Surrogate-model predictions

| Compound | Space group | Case | Theory | Fermi-level-dependent binding energy at mid-gap [eV] |
|---|---|---|---|---|
| monoclinic HfO2 | P21/c | substitutional Te on the O sublattice next to a Hf vacancy | surrogate HSE06 | 4.03 |